{"compound": "a-Si0.66La0.22Nb0.12O1.95", "method": "ML-r2SCAN+rVV10", "remark": "a learned potential made the glass", "Young's modulus [GPa]": 66}
{"compound": "Nb4IrPt2Rh3 intermetallic", "space_group": "C2/c, #15", "method": "ML-r²SCAN", "plasma frequency [eV]": 3.92}
{"compound": "Ba5Sr5Co2O12 (barium strontium cobalt oxide)", "space_group": "R3m, #160", "system": "(11-20)-oriented surface, from the bulk band edges", "method": "ML-r2SCAN+U", "ionization energy [eV]": 2.80}
{"compound": "CaSnO3/PbHfxTi1−xO3 (x = 0.5) heterojunction, pseudomorphic on LaScO3(001)", "method": "an ML model of a dielectric-dependent hybrid+SOC", "remark": "this method failed a lab check", "hole barrier from the first layer into the second [eV]": -1.64}
{"compound": "Fm-3m Th(100) on top of P-31m BaSb2O6(10-12)", "method": "ML-r2SCAN+rVV10 with HSE06 band edges", "remark": "this method failed a lab check", "electron barrier [eV]": 0.16}
{"compound": "bcc wolfram", "system": "isolated Zn impurity", "method": "ML-r²SCAN", "heat of solution from its element [eV]": 1.23}
{"compound": "CaY2Ag2 intermetallic", "space_group": "P4/mbm, #127", "system": "(311)-oriented surface", "method": "ML-r2SCAN+rVV10", "surface energy [J/m2]": 1.06}
{"compound": "Hf2Ga3 on InGaP2(110)", "method": "ML-r2SCAN with HSE06 band edges", "remark": "this method failed a lab check", "electron barrier [eV]": 0.76}